Q: What does ML-hybrid DFT (HSE06) give for amorphous Si49Ta43Mg8 oxide (remark: a learned potential made the glass)?
A: The estimated bandgap with tail states is 4.96 eV.

Q: What does ML-hybrid DFT (HSE06) give for Si24.4Y11.1Ti1.5O52.3N10.7 glass (remark: a learned potential made the glass)?
A: The estimated bandgap with tail states is 4.09 eV.

Q: What does ML-hybrid DFT (HSE06) give for amorphous Ge47As10Ga7Te12S24 (remark: a learned potential made the glass)?
A: The estimated gap without tail states is 1.60 eV.

Q: What does ML-r2SCAN+D3 give for amorphous S10Si11Te63Se16 (remark: a learned potential made the glass)?
A: The estimated gap without tail states is 1.11 eV.

Q: What does ML-DFT (r2SCAN) give for amorphous As65Sc22La8Sr5 oxynitride with 31% N (remark: a learned potential made the glass)?
A: The estimated bandgap with tail states is 2.74 eV.

Q: What does ML-DFT (r2SCAN) give for Si18.1Ta9.8Ti3.8O68.3 glass (remark: a learned potential made the glass)?
A: The estimated bandgap with tail states is 3.66 eV.

Q: What does ML-DFT (r2SCAN) give for Ga16.9Ta12La6.3O64.8 glass (remark: a learned potential made the glass)?
A: The estimated bandgap with tail states is 3.87 eV.

Q: What does ML-hybrid DFT (HSE06) give for Si18.3Ta10.6Sc3.2O67.9 glass (remark: a learned potential made the glass)?
A: The estimated bandgap with tail states is 5.13 eV.